Estimated by a model fitted to DFT

Formula & Theory & Remark & W_sep [J/m2] \\
\hline
trigonal Ti2O (10-10) grown on hexagonal perovskite Ba5Nb4O15 (0001) & ML-predicted r2SCAN+rVV10 & this method failed a lab check: work of separation & 2.28 \\
Fm-3m PrH2(111) on Fm-3m CaS(100) & ML-predicted r2SCAN+rVV10 & this method failed a lab check: work of separation & 0.49 \\
cubic ScAl3 (100) grown on γ′-Cu3Al (021) & ML-predicted r2SCAN+rVV10 & - & 2.71 \\
hexagonal BN (0001) grown on half-Heusler ThNiSn (110) & ML-predicted r2SCAN+rVV10 & - & 0.4 \\